ML-r2SCAN+rVV10 with HSE06 band edges gives tetragonal Cu2CdSiTe4(001)/orthorhombic bismuth metasilicate (100) a valence offset (film less substrate) of 2.89 eV. ML-r2SCAN+rVV10 with HSE06 band edges predicts that cubic boron phosphide (100)/cubic silicon(111) has a valence offset (film less substrate) of -0.21 eV. ML-r2SCAN+rVV10 with HSE06 band edges predicts that zinc sulfide (100) (Fm-3m)/rhombohedral yttrium oxyfluoride (01-12) has a valence offset (film less substrate) of 2.63 eV. ML-r2SCAN+rVV10 with HSE06 band edges predicts that I4/mmm Ca4As2O(001) on P2/c YTaO4(11-1) has a valence offset (film less substrate) of 4.01 eV. ML-r2SCAN+rVV10 with HSE06 band edges gives P42/mmc PtS(101) on Pna21 CdP2(100) a valence offset (film less substrate) of 0.10 eV. ML-r2SCAN+rVV10 with HSE06 band edges gives rhombohedral bismuth selenide (0001)/tetragonal copper gallium sulfide (103) a valence offset (film less substrate) of -0.21 eV. ML-r2SCAN+rVV10 with HSE06 band edges gives I4/mmm BaO2(001) on Fm-3m PbSe(110) a valence offset (film less substrate) of -1.37 eV. ML-r2SCAN+rVV10 with HSE06 band edges predicts that rhombohedral RbErO2(10-14)/cubic lead selenide (111) (remark: 4f levels left out) has a valence offset (film less substrate) of -1.89 eV. ML-r2SCAN+rVV10 with HSE06 band edges predicts that orthorhombic CsS(011)/cubic silicon(111) has a valence offset (film less substrate) of -0.48 eV. ML-r2SCAN+rVV10 with HSE06 band edges predicts that hexagonal manganese telluride (10-12)/orthorhombic silicon diselenide (010) has a valence offset (film less substrate) of 1.93 eV. ML-r2SCAN+rVV10 with HSE06 band edges predicts that tetragonal bismuth oxyselenide (103)/orthorhombic strontium titanate (010) has a valence offset (film less substrate) of 1.63 eV. ML-r2SCAN+rVV10 with HSE06 band edges predicts that I4/mmm Na4OI2(001) on R-3c Al2O3(0001) has a valence offset (film less substrate) of 1.72 eV.